Predictions of a model fitted to DFT for possibly hypothetical materials

[ML-r2SCAN+rVV10] B₂₄H₁₈La₄O₆PdMo₂ (#2): electron density of states mass = 4 m_e
[ML-r2SCAN meta-GGA] LiIn(TeO₄)₂ (#12): electron density of states mass = 0.4 m_e
[ML-r2SCAN meta-GGA] H₂ZnSiO₄ (#7): electron density of states mass = 0.5 m_e
[ML-r2SCAN+rVV10] Ba₂CdHfSe₅ (#36): electron density of states mass = 0.7 m_e
[ML-r2SCAN+rVV10] Cr(IO₃)₂ (#4): electron density of states mass = 5 m_e
[ML-r2SCAN+rVV10] Y₂OF₃ (#12): electron density of states mass = 4 m_e
[ML-r2SCAN+rVV10] C14H8CuN4Au2 (C2/c): electron density of states mass = 9 m_e
[ML-r2SCAN meta-GGA] Y₂Hf₂O₅Se₂ (#139): electron density of states mass = 1.3 m_e
[ML-r2SCAN meta-GGA] BaNb₂O₃(PO₄)₂ (#166): electron density of states mass = 2.4 m_e
[ML-r2SCAN+rVV10] BaAu₂SiS₄ (#23): electron density of states mass = 0.4 m_e
[ML-r2SCAN meta-GGA] RbY(PO₄)(OH) (#96): electron density of states mass = 0.5 m_e
[ML-r2SCAN+rVV10] Ca₃Ce₂ThP₆ (#12): electron density of states mass = 21 m_e
[ML-r2SCAN+rVV10] LiTlCl₄ (#12): electron density of states mass = 0.7 m_e
[ML-r2SCAN+rVV10] C₁₁H₉N₅OS (#2): electron density of states mass = 7 m_e
[ML-r2SCAN meta-GGA] Zr₂(AsO₄)₂(MoO₄) (#9): electron density of states mass = 7 m_e
[ML-r2SCAN meta-GGA] KRb₃YZn₂H₁₁ (#46): electron density of states mass = 1.9 m_e
[ML-HSE06 + SOC] LaGeSb7Se13 (Pmm2): electron density of states mass = 0.5 m_e
[ML-r2SCAN meta-GGA] K₂MoO₂(V₂O₇) (#15): electron density of states mass = 11 m_e
[ML-r2SCAN+rVV10] CaAl₂Br₈ (#162): electron density of states mass = 0.4 m_e
[ML-r2SCAN+U] Ba₃BiNi₂O₈ (#164): electron density of states mass = 5 m_e
[ML-r2SCAN meta-GGA] Rb₂CdF₇ (#15): electron density of states mass = 17 m_e
[ML-r2SCAN meta-GGA] Fr₂HfF₆ (#164): electron density of states mass = 0.4 m_e
[ML-r2SCAN meta-GGA] Mg₇ZnGe₁₀O₂₈ (#14): electron density of states mass = 0.3 m_e
[ML-r2SCAN+rVV10] SrPuO₂(TeO₃)₂ (#12): electron density of states mass = 9 m_e
[ML-r2SCAN+U] RaCuFeF₇ (#5): electron density of states mass = 19 m_e
[ML-r2SCAN+rVV10] Rb₂Na₂ThSe₄ (#12): electron density of states mass = 1.5 m_e
[ML-r2SCAN+rVV10] K₄BeAs₂ (#166): electron density of states mass = 0.3 m_e
[ML-r2SCAN+U] MnSi₂B₂O₈ (#147): electron density of states mass = 3 m_e
[ML-r2SCAN+rVV10] Cs₂BiTe₂I (#164): electron density of states mass = 0.6 m_e
[ML-r2SCAN+U] Ba2CoPdO6 (P-1): electron density of states mass = 9 m_e
[ML-r2SCAN+rVV10] NaCeCuTe3 (Cmcm): electron density of states mass = 25 m_e
[ML-r2SCAN meta-GGA] RbCuZrAs2S (Cmcm): electron density of states mass = 1.3 m_e